Estimates for ideal, clean interfaces

Crystal; Method; Remark; Result
TaSe3(001)/CaZn2P2(0001) stack; estimated r²SCAN+rVV10; this method failed a lab check: work of separation; work of separation (WoS) 0.52 J/m^2
TiSi2(001) (Cmcm)/InGaO3(10-12) stack; estimated r²SCAN+rVV10; this method failed a lab check: work of separation; work of separation (WoS) 2.07 J/m^2
Pd(001) coating on HfO2(110) (polar orthorhombic hafnia structure); estimated r²SCAN+rVV10; this method failed a lab check: a work of adhesion's change between two substrates; interfacial cleavage energy 1.62 J/m^2
P63/mmc Ti3SiC2(0001) on C2/m NbAs2(001); estimated r²SCAN+rVV10; -; work of separation (WoS) 3.99 J/m^2